Estimates, from a fitted model

Columns: ML-estimated formation enthalpy [eV/atom]; ML-estimated atomic volume Ω [Å³/atom]
Th₇Ge₂Rh₆: -1.0 22.9
U2GeH4O10 (Fddd): -2.2 12.84
Bi₂UO₆ (C2/c): -2.2 14.75
SeTh₃: -0.8 28.7
UAl₅Co: -0.39 17.07
Ba₃PuCl₂O₄: -3.2 21.9
InNpSeS₃: -1.1 23.5
Th2Ni: -0.32 25.1
Cs₆Sr₂Th₃Mg₄N₁₀: -0.9 21.4
PuCr₃Sb₃Se₁₁: -0.67 23.5
PaAs13 (Fm-3c): -0.19 22.2
Li2US4: -1.5 21.0
ThRu₅: -0.09 16.61
Ra₃KHoF₁₀: -4.0 18.57
UCrO6: -2.4 16.47
Th₃Al: -0.25 29.3
U0.9Ti2.1O6: -3.4 12.18
Cs₂USe₄: -1.4 36.3
ThGe₂: -0.62 22.9
NaUS3: -1.6 24.0
Rb₂NaPuCl₆: -2.3 31.0
N₄NpGa₅: -0.73 13.17
Sm0.2U0.8Bi: -0.55 32.0
Am₂Al₁₄Ir: -0.35 18.18